Estimates for ideal, clean interfaces

Formula & Method & Ideal work of separation (W_sep) [J m⁻²] \\
\hline
pentamolybdenum trisilicide (100) [I4/mcm] grown on ThNi2(0001) [P6/mmm] & estimated r²SCAN+rVV10 & 4.53 \\